| compound | space group | theory | electronic DOS at the Fermi energy [per eV per atom] |
|---|---|---|---|
| Ca3Al2Si3 | Cmcm | ML-DFT-r2SCAN | 0.37 |
| BiNb$_2$Ga$_4$ | C2/m | ML-DFT-r2SCAN | 0.37 |
| Ba$_2$MgN | Cmcm | ML-DFT-r2SCAN | 0.47 |
| La$_3$Ag$_7$Si$_4$ | C2/m | ML-DFT-r2SCAN | 0.31 |
| ZrMgPdCa2 | P4/nmm | ML-DFT-r2SCAN | 0.65 |
| Ta7Ti3Zn7IrRu16 | Fm-3m | ML-DFT-r2SCAN | 0.21 |
| Y2HfBi4Pd4 | Immm | ML-DFT-r2SCAN | 0.34 |
| TaNbV$_8$Co$_6$W$_8$ | P23 | ML-DFT-r2SCAN | 0.67 |
| VRuPd$_6$ | P4/mmm | ML-DFT-r2SCAN | 0.9 |
| Ti$_2$Ag$_2$InGa | P-6m2 | ML-DFT-r2SCAN | 0.47 |
| Sn2PdAlO6 | I4/m | ML-DFT-r2SCAN | 0.13 |
| NbNi$_3$Ge | P2$_1$/m | ML-DFT-r2SCAN | 0.69 |
| Ca$_3$Pt$_2$Zn$_4$ | C2/m | ML-DFT-r2SCAN | 0.47 |
| Ti$_3$Rh$_4$Al$_8$ | Fm-3m | ML-DFT-r2SCAN | 0.41 |
| CuGa2Sn2 | Fmm2 | ML-DFT-r2SCAN | 0.35 |
| Zr$_6$Fe$_4$SnBi$_2$Sb$_{12}$ | I4/mmm | ML-DFT-r2SCAN | 0.41 |